Output of a DFT surrogate for possibly hypothetical materials (not simulated directly)

ML-r2SCAN with HSE06's shift run on a-Zn-W-In-O (cation ratio Zn:W:In = 70:16:14) (remark: a learned potential made the glass; this method failed a lab check) finished: predicted Tauc gap energy ET = 3.20 eV
ML-r2SCAN with HSE06's shift run on amorphous Ge19P12Si8Te61 (remark: a learned potential made the glass; this method failed a lab check) finished: predicted Tauc gap energy ET = 0.60 eV
ML-r2SCAN with HSE06's shift run on amorphous La57Zr32Hf11 oxide (remark: a learned potential made the glass; this method failed a lab check) finished: predicted Tauc gap energy ET = 5.22 eV
ML-r2SCAN with HSE06's shift run on amorphous germanium-tellurium-sulfur (47 at.% Ge, 11 at.% Te and 42 at.% S) (remark: a learned potential made the glass; this method failed a lab check) finished: predicted Tauc gap energy ET = 0.85 eV
ML-r2SCAN with HSE06's shift run on a-Si₂₉.₄Y₆.₅O₅₅.₁N₉ (remark: a learned potential made the glass; this method failed a lab check) finished: predicted Tauc gap energy ET = 5.65 eV
ML-r2SCAN with HSE06's shift run on amorphous Si75Hf19Sr6 oxide (remark: a learned potential made the glass; this method failed a lab check) finished: predicted Tauc gap energy ET = 6.42 eV
ML-r2SCAN with HSE06's shift run on a-Al₂₀.₂La₉.₇B₆.₇Si₅.₅O₄₁.₇N₁₆.₂ (remark: a learned potential made the glass; this method failed a lab check) finished: predicted Tauc gap energy ET = 4.77 eV
ML-r2SCAN with HSE06's shift run on a-Sc₂₇.₆Sr₉.₅Y₈.₁O₃₈.₄N₁₆.₄ (remark: a learned potential made the glass; this method failed a lab check) finished: predicted Tauc gap energy ET = 3.41 eV
ML-r2SCAN with HSE06's shift run on amorphous Cu51Sn49 oxide (remark: a learned potential made the glass; this method failed a lab check) finished: predicted Tauc gap energy ET = 2.43 eV
ML-r2SCAN with HSE06's shift run on amorphous Hf37Se63 (remark: a learned potential made the glass; this method failed a lab check) finished: predicted Tauc gap energy ET = 2.46 eV
ML-r2SCAN with HSE06's shift run on a-Si-Ta-Zr-O (cation ratio Si:Ta:Zr = 53:41:6) (remark: a learned potential made the glass; this method failed a lab check) finished: predicted Tauc gap energy ET = 5.14 eV
ML-r2SCAN with HSE06's shift run on amorphous Sc-doped HfO₂ (10 cation % Sc) (remark: a learned potential made the glass; this method failed a lab check) finished: predicted Tauc gap energy ET = 5.46 eV
ML-r2SCAN with HSE06's shift run on amorphous Ge6S64Te30 (remark: a learned potential made the glass; this method failed a lab check) finished: predicted Tauc gap energy ET = 1.08 eV
ML-r2SCAN with HSE06's shift run on amorphous silver-yttrium-tellurium (21 at.% Ag, 12 at.% Y and 67 at.% Te) (remark: a learned potential made the glass; this method failed a lab check) finished: predicted Tauc gap energy ET = 0.64 eV
ML-r2SCAN with HSE06's shift run on amorphous tin-silicon-selenium (51 at.% Sn, 5 at.% Si and 44 at.% Se) (remark: a learned potential made the glass; this method failed a lab check) finished: predicted Tauc gap energy ET = 0.56 eV
ML-r2SCAN with HSE06's shift run on amorphous germanium-antimony-tellurium-selenium (38 at.% Ge, 18 at.% Sb, 23 at.% Te and 21 at.% Se) (remark: a learned potential made the glass; this method failed a lab check) finished: predicted Tauc gap energy ET = 0.49 eV
ML-r2SCAN with HSE06's shift run on a-Zr₃₁.₆Hf₇.₄O₂₆.₈N₃₄.₁ (remark: a learned potential made the glass; this method failed a lab check) finished: predicted Tauc gap energy ET = 2.90 eV
ML-r2SCAN with HSE06's shift run on amorphous Al82La18 oxide (remark: a learned potential made the glass; this method failed a lab check) finished: predicted Tauc gap energy ET = 6.24 eV
ML-r2SCAN with HSE06's shift run on amorphous As24Te21S34Se21 (remark: a learned potential made the glass; this method failed a lab check) finished: predicted Tauc gap energy ET = 1.19 eV
ML-r2SCAN with HSE06's shift run on amorphous indium-antimony-tellurium (27 at.% In, 16 at.% Sb and 57 at.% Te) (remark: a learned potential made the glass; this method failed a lab check) finished: predicted Tauc gap energy ET = 0.83 eV
ML-r2SCAN with HSE06's shift run on amorphous tantalum-germanium-sulfur (71 at.% Ta, 7 at.% Ge and 22 at.% S) (remark: a learned potential made the glass; this method failed a lab check) finished: predicted Tauc gap energy ET = 2.84 eV
ML-r2SCAN with HSE06's shift run on amorphous Hf34Ta33Lu33 oxide (remark: a learned potential made the glass; this method failed a lab check) finished: predicted Tauc gap energy ET = 4.99 eV
ML-r2SCAN with HSE06's shift run on a-Mg₂₉.₁Sc₂₁.₉O₂₃N₂₆ (remark: a learned potential made the glass; this method failed a lab check) finished: predicted Tauc gap energy ET = 3.18 eV
ML-r2SCAN with HSE06's shift run on a-Si-La-Ti-O (cation ratio Si:La:Ti = 52:33:15) (remark: a learned potential made the glass; this method failed a lab check) finished: predicted Tauc gap energy ET = 4.62 eV